Surrogate-model predictions

surrogate r2SCAN+rVV10 gives an indium antimonide (110)/sodium sulfide (110) stack a work of separation of 0.8 J/m².
surrogate r2SCAN+rVV10 predicts that a sodium(110) coating on titanium carbide (110) (rock salt structure) (remark: this method has passed no lab check, and failed one on pairs that react) has a work of separation of 1.48 J/m².
surrogate r2SCAN+rVV10 predicts that a Ni₃Sn₄(001)/CaZn₂As₂(101̄1) stack (remark: this method failed a lab check: work of separation) has a work of separation of 0.91 J/m².
surrogate r2SCAN+rVV10 predicts that a niobium phosphide (001)/CuAu(110) stack has a work of separation of 3.67 J/m².
surrogate r2SCAN+rVV10 predicts that a HfRu(110)/V₂Se₉(110) stack (remark: this method failed a lab check: work of separation) has a work of separation of 2.62 J/m².
surrogate r2SCAN+rVV10 gives P63mc AlN(11-20) on Pnma Sr2Si(100) a work of separation of 0.95 J/m².
surrogate r2SCAN+rVV10 predicts that a vanadium phosphide (101̄0)/neodymium antimonide (100) stack has a work of separation of 1.45 J/m².
surrogate r2SCAN+rVV10 gives Pm-3m Na3OCl(100) on P42/mnm CoF2(100) a work of separation of 1.43 J/m².